Learned estimates of DFT results (not simulated directly)

With ML-r²SCAN+rVV10 with HSE06 band edges, we obtain for the BaCu2O2 (001)/Cs2PbCl6 (110) interface a barrier height for holes going from the film to the substrate of 1.51 eV.